Estimates, from a fitted model

For each compound: ML-estimated enthalpy of formation ΔH_f [eV/atom]; ML-estimated characteristic Debye temperature [K]
Fe3InSe2: -0.27 232
Y2Te3: -1.6 207
Co2PHO5: -1.8 429
Na2Mo2O7: -2.1 336
WO2F2: -2.4 271
Ga4CO4: -1.7 450
Pr2VGe: -0.54 215
Rb3BH6: -0.35 206
Au0.58In0.42N: 0.31 273
PrBr: -1.6 189
In3As2: -0.18 202
cubic Ce0.96Lu0.04O1.885 (#225): -3.8 450
Ru5Si3: -0.48 430
K2Ga4Ni3Cl20: -1.4 194
LaNdSbP: -1.5 269
SrSb: -1.1 213